Rough figures, taken from calculations and perturbed at random.

Method: approximate DFT-r2SCAN; property: diffusion activation energy Q; structure: migration of the Ag(Au)–Va(Au) pair in fcc Au; value: 1.06 eV.
As for migration of the Au(Nb)–Va(Nb) pair in bcc Nb, the diffusion activation energy Q with approximate DFT-r2SCAN comes out at about 3.3 eV.
Approximate DFT-r2SCAN diffusion activation energy Q for migration of the Ni(Au)–Va(Au) pair in fcc Au (remark: 2 of the search's elastic bands or relaxations gave no result, which could hide a lower path): about 0.81 eV.
Modelling migration of the Sn(W)–Va(W) pair in bcc W with approximate DFT-r2SCAN, one finds that the diffusion activation energy Q is 5.1 eV.
For migration of the Nb(Au)–Va(Au) pair in fcc Au, the diffusion activation energy Q expected from approximate DFT-r2SCAN is 1.52 eV.
With the approximate DFT-r2SCAN functional, the diffusion activation energy Q for migration of the Cr(W)–Va(W) pair in bcc W (remark: The final single points moved r2SCAN's barrier by +0.25 eV, so it depends on the k-points, or on which electronic state a run finds) works out to 5.59 eV.
The approximate DFT-r2SCAN functional places the diffusion activation energy Q for migration of the Zr(Pt)–Va(Pt) pair in fcc Pt at about 1.90 eV.
Next is migration of the Al(Ir)–Va(Ir) pair in fcc Ir, where approximate DFT-r2SCAN puts the diffusion activation energy Q at 4.63 eV.
